Estimates for ideal, clean interfaces

Compound & Functional & Remark & Result \\
\hline
Fm-3m Yb(100) on Fd-3m Si(100) & surrogate r2SCAN+rVV10 & this method failed a lab check: work of separation & work of interfacial separation 3.4 J m-2 \\
I41/amd tin(100)/Pm-3m rubidium calcium fluoride (110) & surrogate r2SCAN+rVV10 & this method failed a lab check: work of separation & work of interfacial separation 0.5 J m-2 \\
Fm-3m LiBr(110) on P-43m Cu3NbSe4(110) & surrogate r2SCAN+rVV10 & - & work of interfacial separation 0.6 J m-2 \\
Imma silicon triboride (010)/F-43m indium arsenide (110) & surrogate r2SCAN+rVV10 & - & work of interfacial separation 1.7 J m-2 \\
Pm-3n Mo3Ga(100)/Fm-3m calcium oxide (100) & surrogate r2SCAN+rVV10 & this method failed a lab check: work of separation & work of interfacial separation 1.7 J m-2 \\
Pnma palladium monogermanide (011)/P63/mmc Nb2AlC(0001) & surrogate r2SCAN+rVV10 & - & work of interfacial separation 3.6 J m-2 \\
Fd-3m ScNi2(111)/F-43m cadmium selenide (111)A & surrogate r2SCAN+rVV10 & this method failed a lab check: work of separation & work of interfacial separation 2.2 J m-2 \\
Imm2 Cu2SnTe3(010)/Fd-3m lanthanum zirconate (110) & surrogate r2SCAN+rVV10 & this method failed a lab check: work of separation & work of interfacial separation 0.4 J m-2 \\
I41/amd Mg2NF(001)/Fm-3m sodium bromide (100) & surrogate r2SCAN+rVV10 & - & work of interfacial separation 0.6 J m-2 \\
P63/mmc Ta2AlC(0001)/P63/mmc AuSn(10-11) & surrogate r2SCAN+rVV10 & - & work of interfacial separation 3.3 J m-2 \\
yttrium(0001) in contact with lanthanum phosphate (001) (monazite structure) & surrogate r2SCAN+rVV10 & this method failed a lab check: a work of adhesion's change between two substrates & work of separation (WoS) 1.4 J m-2 \\
Fm-3m TiC(100) on P-43m Cu3TaS4(100) & surrogate r2SCAN+rVV10 & this method failed a lab check: work of separation & work of interfacial separation 0.8 J m-2 \\
Fd-3m YNi2(100) on Pnnm FeAs2(010) & surrogate r2SCAN+rVV10 & this method failed a lab check: work of separation & work of interfacial separation 3.2 J m-2 \\
P63mc aluminum nitride (10-10)/R-3m magnesium cyanamide (01-12) & surrogate r2SCAN+rVV10 & - & work of interfacial separation 1.8 J m-2 \\
Fm-3m actinium dihydride (111)/C2/m Ni3Sn4(001) & surrogate r2SCAN+rVV10 & - & work of interfacial separation 1.6 J m-2 \\
Fm-3m hafnium nitride (100)/Pm-3m HoTl(110) & surrogate r2SCAN+rVV10 & - & work of interfacial separation 2 J m-2 \\